Within ML-DFT-r2SCAN, the Ag–Al antisite pair in YAg2Al (Fm-3m) (charge: 0) is found to have an energy to exchange two nearby atoms of 0.6 eV. Within ML-r2SCAN+rVV10, Al(111) on Mo2B(101) (CuAl2 structure) (remark: this method failed a lab check) is found to have a work of separation of 3.8 J/m². PbP2O4 (P21/c) (T/K = 300) was studied in ML-DFT-r2SCAN, where its isotopically pure lattice thermal conductivity equals 1.1 W/(m K). B2MgZrO6 (Pnma) was studied in ML-r2SCAN+rVV10, where its formation energy equals -3.1 eV per atom.